These calculated values have been blurred a little, so none is exact.

In approximate r²SCAN, the VBM of Ge relative to Si associated with the Ge/Si(110) heterojunction is about 0.83 eV.
Property: VBM of In0.5Al0.5As relative to InP; system: the interface of In0.5Al0.5As on InP(001); approximate HSE value: 0.1 eV.
We report the approximate HSE VBM of Ge relative to Si0.25Ge0.75 for the interface of Ge on Si0.25Ge0.75(001) (remark: the alloy is an ordered stand-in) as about 0.37 eV.
Within approximate HSE, the VBM of Al0.25Ga0.75N relative to GaN for the Al0.25Ga0.75N-on-GaN(0001) heterointerface comes to about -0.45 eV.
For the interface of InAs on GaSb(001), the approximate HSE VBM of InAs relative to GaSb is about -0.4 eV.
For reference, the approximate HSE VBM of Si0.5Ge0.5 relative to Si for the Si0.5Ge0.5/Si(001) interface (remark: the alloy is an ordered stand-in) is 0.4 eV.
Approximate r²SCAN VBM of Al0.25Ga0.75As relative to GaAs for the Al0.25Ga0.75As-on-GaAs(001) heterointerface: about 0.0 eV.
